# Predictions of a model fitted to DFT for real and hypothetical materials

ML-r2SCAN meta-GGA run on Ga2AlSe2S2 [P6_3/mmc] finished: estimated energy band gap = 1.96 eV
ML-r2SCAN+rVV10 run on amorphous silicon niobium oxynitride (Si0.75Nb0.25O1.599N0.351) (remark: a learned potential made the glass) finished: E = 85 GPa
ML-r2SCAN+rVV10 run on C7H9AuN4S2 [P-1] finished: formation energy = 0.01 eV/atom
ML-r2SCAN+rVV10 run on amorphous SiBCN2 (2.426 g/cm3) (remark: a learned potential made the glass) finished: formation energy per atom (E_form) = -0.56 eV/atom
ML-r2SCAN meta-GGA run on In6WO12 [R-3], (10-11) facet finished: surface energy γ = 1.19 J/m2
ML-r2SCAN meta-GGA run on Hf2Cu4InNi3 [P-4m2] finished: formation energy = -0.20 eV/atom
ML-r2SCAN with HSE06's shift run on amorphous Al0.46Si0.36P0.1Li0.08O1.7 (remark: a learned potential made the glass; this method failed a lab check) finished: estimated optical band gap (Tauc) = 6.54 eV
ML-r2SCAN with HSE06 band edges run on stannite-type CZTS, Ca atom occupying a Cu lattice site (CaCu), in the growth that favours it most (remark: further charges may be stable) finished: defect formation energy with EF halfway between the VBM and CBM = 1.49 eV
ML-GGA-PBEsol run on HfTi4N5 [P63/mmc] finished: estimated energy band gap = 0.00 eV
ML-r2SCAN+rVV10 run on bilayer NbOF3 (remark: this method failed a lab check) finished: work of separation = 0.341 J/m2
ML-r2SCAN+rVV10 run on amorphous Bi0.54Zr0.41Ti0.05O1.73 (remark: a learned potential made the glass) finished: mass per unit volume = 7.16 g/cm^3
ML-r2SCAN+rVV10 run on PtSi(101)/SrBi2Ta2O9(110) (remark: this method failed a lab check) finished: work of separation = 1.25 J/m2
ML-r2SCAN+rVV10 with HSE06 band edges run on monolayer SnSe in contact with Pt(100) (remark: this method failed a lab check) finished: Schottky barrier height for electrons = 0.67 eV
ML-r2SCAN meta-GGA run on MgPt9Sn2 [F-43m] finished: modulus of rigidity = 65 GPa
ML-r2SCAN+rVV10 and PBEsol+U run on CsSc3S5 [C2/m] finished: clamped-ion dielectric permittivity ε(∞) = 6.49
ML-r2SCAN meta-GGA run on Sr2Ca6Hg3Bi4S9O12 [P-1], neutral vacancy on the S sublattice (VS), S-rich finished: formation enthalpy = 0.65 eV
ML-r2SCAN meta-GGA run on PuRhB4 [Cmmm] finished: modulus of rigidity = 169 GPa
ML-r2SCAN meta-GGA run on Cs2BaP2O7 [P2_12_12] (remark: without LO-TO splitting) finished: highest-frequency Γ mode without LO–TO splitting = 1138 cm-1
ML-r2SCAN+rVV10 run on CaTiO3(010)/orthorhombic BaTiO3(010) (remark: this method failed a lab check) finished: work of separation = 1.77 J/m2
ML-r2SCAN meta-GGA run on V5O4 [I4/mmm], (001) facet finished: work function Φ = 2.78 eV
ML-r2SCAN+rVV10 run on amorphous Te0.45Ge0.32Se0.23 (remark: a learned potential made the glass) finished: formation energy per atom (E_form) = -0.02 eV/atom
ML-r2SCAN meta-GGA run on Pd8Ba [I4/mmm] finished: bulk modulus = 128 GPa
ML-r2SCAN meta-GGA run on Al4In3Ag5Au2 [P-3m1] finished: estimated energy band gap = 0.00 eV
ML-r2SCAN+rVV10 run on CuInSe2(110)/cubic LaAlO3(110) (remark: this method failed a lab check) finished: work of separation = 1.02 J/m2
ML-r2SCAN meta-GGA run on Na2Ru2Fe4O11 [Cmm2], at 300 K finished: lattice thermal conductivity without isotope scattering = 4.4 W m-1 K-1
ML-r2SCAN meta-GGA run on (NH4)2SO4 [Pnma], H and S on each other's sites, charge: 0 finished: energy required to interchange two atoms on nearby lattice sites = 3.99 eV
ML-r2SCAN meta-GGA run on Ca2AgGa3 [Fmmm] finished: bulk modulus = 53 GPa
ML-r2SCAN meta-GGA run on KBa3V2Sn [P21/c], (010) surface finished: surface energy γ = 0.30 J/m2
ML-r2SCAN meta-GGA run on Li7O3 [P-3m1], (10-12) facet finished: DFT-r2SCAN adsorption energy of atomic hydrogen = -0.73 eV
ML-HSE06 hybrid DFT run on Ge2SiO6 [Pnnm] finished: modulus of rigidity = 172 GPa
ML-r2SCAN with HSE06's shift run on amorphous Sn0.6Te0.23Se0.17 (remark: a learned potential made the glass; this method failed a lab check) finished: estimated optical band gap (Tauc) = 0.27 eV
ML-RPBE run on Mg12Zn7Al2 [P3], (0001) facet finished: RPBE ΔE_ads(*N) = -0.38 eV